Al<sub>2</sub>Si<sub>2</sub>Y (No. 129)
functional: ML-r2SCAN
intrinsic resistivity at 300 K: 20.4 micro-ohm cm

BaCaK<sub>2</sub>Sb<sub>2</sub> (No. 26), Ca vacancy (V<sub>Ca</sub>)
functional: ML-HSE06
remark: further charges may be stable
(0/+) defect level above the top of the valence band: 0.21 eV